ZnAl6GeP8(010) slab (Pmn21) / ML-DFT (r2SCAN) / ionization energy: 5.73 eV
Ir2TaAl (P4/mmm), tantalum–iridium anti-site defect pair, charge: 0 / ML-DFT (r2SCAN) / energy to exchange two nearby atoms: 1.89 eV